ML-r2SCAN+rVV10 with HSE06 band edges predicts that monolayer PtTe2 on Pd(111) (remark: this method failed a lab check) has a ΦBn of 1.03 eV.

ML-r2SCAN+rVV10 with HSE06 band edges predicts that the monolayer GaSe/PtTe interface (remark: this method failed a lab check) has a ΦBn of 1.36 eV.

ML-r2SCAN+rVV10 with HSE06 band edges gives monolayer SnS2 on Zn(10-10) (remark: this method failed a lab check) a ΦBn of 0.18 eV.

ML-r2SCAN+rVV10 with HSE06 band edges predicts that the monolayer SnSe/NiAl(110) interface (remark: this method failed a lab check) has a ΦBn of 0.80 eV.

ML-r2SCAN+rVV10 with HSE06 band edges gives the monolayer MoS2/PdTe2 interface (remark: this method failed a lab check) a ΦBn of 0.65 eV.

ML-r2SCAN+rVV10 with HSE06 band edges predicts that the monolayer Bi2Te3/ZrTe2 interface (remark: this method failed a lab check) has a ΦBn of -0.07 eV.

ML-r2SCAN+rVV10 with HSE06 band edges predicts that monolayer WSi2N4 on Ga(010) (remark: this method failed a lab check) has a ΦBn of 1.43 eV.

ML-r2SCAN+rVV10 with HSE06 band edges predicts that the monolayer SnO/CuZn(110) interface (remark: this method failed a lab check) has a ΦBn of 1.44 eV.

ML-r2SCAN+rVV10 with HSE06 band edges predicts that the monolayer HfS2/VN(100) interface (remark: this method failed a lab check) has a ΦBn of 0.26 eV.

ML-r2SCAN+rVV10 with HSE06 band edges predicts that the monolayer SnS/Sb(01-12) interface (remark: this method failed a lab check) has a ΦBn of 1.06 eV.

ML-r2SCAN+rVV10 with HSE06 band edges gives monolayer SnO on Fe(110) (remark: this method failed a lab check) a ΦBn of 1.66 eV.

ML-r2SCAN+rVV10 with HSE06 band edges predicts that the monolayer MoSSe (S side down)/PdBi2 interface (remark: this method failed a lab check) has a ΦBn of 0.19 eV.

ML-r2SCAN+rVV10 with HSE06 band edges gives monolayer WSSe (Se side down) on NiSi2(111) (remark: this method failed a lab check) a ΦBn of 1.13 eV.

ML-r2SCAN+rVV10 with HSE06 band edges predicts that the monolayer GaTe/Ru(11-20) interface (remark: this method failed a lab check) has a ΦBn of 0.88 eV.

ML-r2SCAN+rVV10 with HSE06 band edges gives the monolayer α-In2Se3 (octahedral In down)/Ag(110) interface (remark: this method failed a lab check) a ΦBn of -0.57 eV.

ML-r2SCAN+rVV10 with HSE06 band edges gives monolayer TiS3 on HfSiS (remark: this method failed a lab check) a ΦBn of 0.30 eV.